The following values are all machine-learning estimates of the named functional's results, rather than calculations or measurements. Some random noise has been added.

For a system consisting of the Br_O substitutional defect next to Se substituting for O in bixbyite In2O3, the ML-predicted HSE06 binding energy (drop in energy from two distant neutral defects to one neutral pair) is about 0.0 eV.
We consider one Li atom adsorbed on the sheet immediately neighbouring the Cu adatom in monolayer MoS2, for which the ML-predicted HSE06 binding energy (energy released when two neutral defects form a neutral pair) is 1.19 eV.
Applied to the Fe_i defect and an extra Sc atom between lattice sites side by side in CeO2, ML-predicted HSE06 gives the defect-pair binding energy (all species neutral, positive for attraction) as 1.00 eV.
Question: For the O monovacancy as a nearest neighbour of the Li interstitial in HfO2 (Pca21) (remark: all defects neutral), what is the pair binding energy in ML-predicted HSE06? Answer: 1.22 eV.
The ML-predicted HSE06 value of the binding energy (separated minus paired, all defects neutral) for the Cu interstitial and one Sc atom in an interstitial position in adjacent positions in the anatase TiO2 lattice is -0.4 eV.
Evaluating the pairing energy (isolated neutral defects minus neutral pair, positive if bound) for the F_O substitutional defect with Pt at a site normally held by Cu as its nearest neighbour in Cu2O with ML-predicted HSE06 gives 1.5 eV.
Within the ML-predicted HSE06 approximation, the binding energy (drop in energy from two distant neutral defects to one neutral pair) for a defect pair in orthorhombic Si2N2O with a vacant N site next to a single Zn atom replacing N takes the value 2.2 eV.
What does ML-predicted HSE06 give for the defect binding energy (pair and separate parts all uncharged, positive means bound) of a defect pair in rutile TiO2 with a single As atom replacing O next to an interstitial Fe atom? about 1.01 eV.
The ML-predicted HSE06 neutral-pair binding energy (positive when the pair is more stable than its separate neutral parts) for the first-neighbour pair formed by the N_i defect and the Bi_B substitutional defect in bulk hexagonal BN is 2.4 eV.
ML-predicted HSE06 predicts the defect-defect binding energy for Au at an interstitial site and Si at a site normally held by O on neighbouring sites in bixbyite Y2O3 (remark: all defects neutral) to be about 2.47 eV.
The table lists the ML-predicted HSE06 binding energy (drop in energy from two distant neutral defects to one neutral pair) for the nearest-neighbour pair of Sc on the Mo sublattice and Na at a site normally held by Mo in MoS2 (P63/mmc) as 0.4 eV.
The neutral-pair binding energy obtained with ML-predicted HSE06 for a defect pair in SiC (F-43m) with a single Cl atom replacing C next to an extra Ru atom between lattice sites is about 2.3 eV.
Next is Cr at a site normally held by Te directly beside the Te vacancy in monolayer MoTe2 (remark: all defects neutral), where ML-predicted HSE06 puts the pair binding energy at 0.4 eV.
When a pair of adjacent defects in rhombohedral LaAlO3 comprising a single Mo interstitial and a single Pd interstitial is treated with ML-predicted HSE06, the binding energy (separated minus paired, all defects neutral) is about 1.1 eV.
Within the ML-predicted HSE06 approximation, the binding energy (drop in energy from two distant neutral defects to one neutral pair) for the nearest-neighbour pair of an interstitial B atom and a single H interstitial in SnO (P4/nmm) takes the value 1.7 eV.
